Within ML-DFT-r2SCAN, the (311) facet of NaCl-type NdN (from the bulk band edges) (remark: 4f levels left out) is found to have an IP of 2.65 eV.
The (011) facet of MgCd2O3 [Cmc21, #36] (from the bulk band edges) was studied in ML-DFT-HSE06, where its IP equals 6.65 eV.
Within ML-r2SCAN+rVV10, the (105) facet of AlIn2Sn2BSe10 [Imm2, #44] (from the bulk band edges) is found to have an IP of 6.00 eV.
The (100) facet of SrLu2O4 [Pmmn, #59] (from the bulk band edges) was studied in ML-DFT-HSE06, where its IP equals 4.33 eV.
Within ML-DFT-HSE06, the (11-20) facet of Cs2LiCrF6 [R-3m, #166] (from the bulk band edges) is found to have an IP of 7.74 eV.
Within ML-DFT-HSE06, the (011) facet of KAgPuS3 [Cmcm, #63] (from the bulk band edges) is found to have an IP of 5.88 eV.
Within ML-r2SCAN+U, the (10-1) surface of Ca3Ac6Pu4Mn3O28 [P-1] (from the bulk band edges) is found to have an IP of 4.47 eV.
The (001) facet of BaMg3Sb4Cl3O8F [P21/m, #11] (from the bulk band edges) was studied in ML-DFT-HSE06, where its IP equals 6.73 eV.
The (131) facet of Ca2SnSe4 [Cmmm, #65] (from the bulk band edges) was studied in ML-r2SCAN+rVV10, where its IP equals 5.51 eV.
Within ML-DFT-HSE06, the (101) facet of Bi2O2S [I4/mmm, #139] (from the bulk band edges) is found to have an IP of 4.75 eV.
The (001) facet of SmSeF [P4/nmm, #129] (from the bulk band edges) was studied in ML-DFT-HSE06 (remark: 4f levels left out), where its IP equals 6.74 eV.
Within ML-DFT-r2SCAN, the (130) facet of SrBi2O4 [Cmcm, #63] (from the bulk band edges) is found to have an IP of 4.08 eV.
The (001) facet of SrBi2Ta2O9 [Cmc21, #36] (from the bulk band edges) was studied in ML-DFT-r2SCAN, where its IP equals 6.79 eV.
The (110) facet of GeVO4 [Cmcm, #63] (from the bulk band edges) was studied in ML-r2SCAN+U, where its IP equals 7.34 eV.
Within ML-DFT-r2SCAN, the (10-10) facet of Cs2S2O6 [P63mc, #186] (from the bulk band edges) is found to have an IP of 6.28 eV.
Within ML-r2SCAN+U+rVV10, the (10-2) surface of K2Ni(CO3)2·4H2O [P21/c] (from the bulk band edges) is found to have an IP of 5.44 eV.
Within ML-DFT-HSE06, the (11-20) facet of CuI [P63mc, #186] (from the bulk band edges) is found to have an IP of 5.56 eV.
The (0001) facet of BaCd2V2O8 [R-3, #148] (from the bulk band edges) was studied in ML-DFT-r2SCAN, where its IP equals 5.79 eV.
Within ML-DFT-HSE06, the (0001) facet of MgFe2N3F6 [P3, #143] (from the bulk band edges) is found to have an IP of 7.37 eV.
Within ML-DFT-HSE06, the (210) facet of CdSnO3 [P4mm, #99] (from the bulk band edges) is found to have an IP of 7.52 eV.
Within ML-DFT-HSE06, the (001) facet of NaB(OH)4 [P212121, #19] (from the bulk band edges) is found to have an IP of 7.43 eV.
Within ML-r2SCAN+rVV10, the (211) facet of CsGeIBr2 [P4/mmm, #123] (from the bulk band edges) is found to have an IP of 4.46 eV.
Within ML-DFT-r2SCAN, the (01-3) facet of C16H16O6 [P-1, #2] (from the bulk band edges) is found to have an IP of 5.71 eV.
Within ML-DFT-HSE06, the (110) facet of ZnSi2O5 [Cmcm, #63] (from the bulk band edges) is found to have an IP of 8.18 eV.